These calculated values have been blurred a little, so none is exact

We ran approximate r2SCAN meta-GGA on B migration by the interstitial mechanism in SiGe (F-43m) (ordered zinc-blende, charge +1) and found that its energy barrier for three-dimensional migration is 0.76 eV.
We ran approximate HSE06 hybrid DFT on the Mg_In–Si_In complex in bixbyite indium oxide (Ia-3) (remark: the host may rearrange around Mg_In–Si_In(+2); the host may rearrange around Mg_In(+1)) and found that its binding energy Eb (energy cost of separating the pair) for Fermi level at the host's own trapped hole's level is 1.18 eV.
We ran approximate HSE06 hybrid DFT on N on S's site next to Nb on W's site in 2H-WS2 (P63/mmc) and found that its binding energy Eb (energy cost of separating the pair) for N_S^{0} + Nb_W^{-1} → (N_S–Nb_W)^{-1} is -0.07 eV.
When the Si_Y–V_Y complex in cubic yttrium oxide is calculated with approximate HSE06 hybrid DFT, the binding energy Eb (energy cost of separating the pair) for Si_Y^{+1} + V_Y^{-3} → (Si_Y–V_Y)^{-2} is 1.24 eV.
When Hf on In's site next to a vacancy of In in InGaZnO4 (P2/m) (an ordered alloy) is calculated with approximate HSE06 hybrid DFT (remark: Hf_In–v_In can rearrange into a lower defect), the binding energy Eb (energy cost of separating the pair) for Hf_In^{+1} + V_In^{-2} → (Hf_In–V_In)^{-1} is 1.12 eV.
When vacancy-assisted diffusion of substitutional P on As sites in zinc-blende aluminum arsenide (q = -1) is calculated with approximate r2SCAN meta-GGA, the energy barrier for three-dimensional migration is 2.52 eV.
When vacancy-assisted diffusion of substitutional Ge on Ga sites in zinc-blende gallium arsenide (q = -2) is calculated with approximate r2SCAN meta-GGA, the energy barrier for three-dimensional migration is 2.09 eV.
We ran approximate HSE06 hybrid DFT on the Ca_Al–Li_Al complex in wurtzite aluminum nitride (P63mc) and found that its binding energy Eb (energy cost of separating the pair) for Ca_Al^{0} + Li_Al^{0} → (Ca_Al–Li_Al)^{0} is 0.54 eV.
When He diffusing interstitially in fcc nickel is calculated with approximate r2SCAN meta-GGA, the energy barrier for three-dimensional migration is 0.31 eV.
When the F_O–H_i complex in zircon-type ZrSiO4 is calculated with approximate HSE06 hybrid DFT, the binding energy Eb (energy cost of separating the pair) for F_O^{+1} + H_i^{-1} → (F_O–H_i)^{0} is 1.23 eV.
We ran approximate HSE06 hybrid DFT on Li diffusing interstitially in bixbyite scandium oxide (q = +1) and found that its energy barrier for three-dimensional migration is 0.73 eV.
We ran approximate r2SCAN meta-GGA on Cu migration by the interstitial mechanism in MoS2 (P63/mmc) (bulk 2H, charge +1) and found that its migration energy in the (0 0 1) plane is 0.85 eV.
We ran approximate HSE06 hybrid DFT on the B_Si–Hf_Si complex in quartz (silica) (P3221) and found that its binding energy Eb (energy cost of separating the pair) for neutral defects is 0.66 eV.
We ran approximate HSE06 hybrid DFT on the Mg_Si–Si_N complex in β-silicon nitride (P63/m) and found that its trap level Et − Ev (0/-1) is 3.2 eV.
When Pd diffusing interstitially in wurtzite gallium nitride (q = 0) is calculated with approximate r2SCAN meta-GGA, the migration energy in the (0 0 1) plane is 0.73 eV.
When the Li_Ga–S_O complex in beta-gallium oxide (C2/m) is calculated with approximate HSE06 hybrid DFT, the binding energy Eb (energy cost of separating the pair) for Li_Ga^{0} + S_O^{+2} → (Li_Ga–S_O)^{+2} is 4.25 eV.